# Surrogate-model predictions for materials that may not exist (not simulated directly)

monoclinic Na3La2TiS6 (C2/m, monoclinic) by ML-r2SCAN shifted to the HSE06 gap → refractive index at 589 nm 2.3